Machine-learning estimates, not calculations

ML-predicted r²SCAN+rVV10 predicts that a Pt (001)/ZnF2 (110) stack (remark: this method failed a lab check: a work of adhesion's change between two substrates) has a work of separation of 0.63 J m⁻².

ML-predicted r²SCAN+rVV10 gives Sr3V2O8 (0001) (R-3m) with a SrZnO2 (001) (Pnma) overlayer a work of separation of 1.15 J m⁻².

ML-predicted r²SCAN+rVV10 predicts that TlBr (100) (Pm-3m) with a FePt (101) (P4/mmm) overlayer (remark: this method failed a lab check: work of separation) has a work of separation of 0.49 J m⁻².

ML-predicted r²SCAN+rVV10 gives V3Si (111) (Pm-3n) with a Nb4O5 (201) (P42/nmc) overlayer a work of separation of 3.28 J m⁻².

ML-predicted r²SCAN+rVV10 gives BN (0001) (P63/mmc) with a LiZn (100) (Fd-3m) overlayer (remark: this method failed a lab check: work of separation) a work of separation of 0.34 J m⁻².

ML-predicted r²SCAN+rVV10 gives Hf2Ge (211) (I4/mcm) with a Mo2GaC (10-12) (P63/mmc) overlayer a work of separation of 3.38 J m⁻².

ML-predicted r²SCAN+rVV10 gives a CuPd (110)/W5Si3 (101) stack (remark: this method has passed no lab check, and failed one on pairs that react) a work of separation of 3.89 J m⁻².

ML-predicted r²SCAN+rVV10 gives PbSb2O6 (11-20) (P-31m) with a Ti2GaC (0001) (P63/mmc) overlayer (remark: this method failed a lab check: work of separation) a work of separation of 5.06 J m⁻².

ML-predicted r²SCAN+rVV10 gives a Re (0001)/LiF (110) stack (remark: this method failed a lab check: a work of adhesion's change between two substrates) a work of separation of 0.59 J m⁻².

ML-predicted r²SCAN+rVV10 predicts that Pm-3m NbO(110) on P21/c SrBiO3(010) (remark: this method failed a lab check: work of separation) has a work of separation of 3.64 J m⁻².

ML-predicted r²SCAN+rVV10 gives Pm-3m SrHg(110) on P21/m ZrSe3(001) (remark: this method failed a lab check: work of separation) a work of separation of 1.67 J m⁻².

ML-predicted r²SCAN+rVV10 gives CdSe (10-10) (P63mc) with a ZrRu (110) (Pm-3m) overlayer (remark: this method failed a lab check: work of separation) a work of separation of 1.77 J m⁻².

ML-predicted r²SCAN+rVV10 gives Ce(111) on HfO2(111) (baddeleyite structure) (remark: this method failed a lab check: a work of adhesion's change between two substrates) a work of separation of 1.85 J m⁻².

ML-predicted r²SCAN+rVV10 predicts that a TiAl (101)/Li2O (111) stack (remark: this method failed a lab check: a work of adhesion's change between two substrates) has a work of separation of 0.81 J m⁻².

ML-predicted r²SCAN+rVV10 predicts that Cmcm ZrSi2(010) on Fm-3m ScSb(100) has a work of separation of 1.96 J m⁻².

ML-predicted r²SCAN+rVV10 predicts that ZrOS (110) (P213) with a Zr5Si3 (10-10) (P63/mcm) overlayer (remark: this method failed a lab check: work of separation) has a work of separation of 2.56 J m⁻².